Estimates, from a fitted model

compound | ML-estimated bulk modulus B [gigapascals]
tetragonal Mn$_{2}$Sc$_{2}$Sr$_{3}$As$_{2}$O$_{5}$ [I4/mmm] = 80
YPdAl$_{2}$ = 100
V$_{0.95}$Mn$_{0.05}$O$_{1.01}$ = 190
Sr$_{0.9}$Ni$_{0.1}$O = 100
Ca4InF3 = 47
Ca$_{3}$SmRhO$_{6}$ = 130
Sr3InC = 38
B2CO5 = 39
V$_{6}$Ni$_{7}$As$_{16}$ = 130
GaAs$_{0.86}$P$_{0.14}$ = 76
SrPr$_{2}$Te$_{2}$WO$_{11}$ = 79
Ho2Ti2Te7 = 36
Ge$_{2}$Sb$_{6}$Te$_{5}$S$_{6}$ = 37
Cu$_{2}$Ru$_{3}$N = 230
Na$_{0.968}$Ni$_{0.032}$Al$_{0.968}$Zn$_{0.032}$Si$_{2}$O$_{6}$ = 140
CoAs0.96P0.04 = 150
EuZn$_{0.18}$Cu$_{0.42}$Cl$_{2}$ = 37
ZrWNi = 200
TaNi$_{3}$Dy = 150
Na3ScSb9SeF31 = 25
GaCu = 110
ZnHO$_{2}$ = 54
NaAlSi$_{4}$O$_{10}$ = 63
Ti$_{2}$AlSb = 100